Properties predicted by machine learning for real and hypothetical materials (not simulated directly).

## monoclinic SrLa3As6Pd8 [#12]
ML-r2SCAN results
bulk modulus under hydrostatic loading: 108 GPa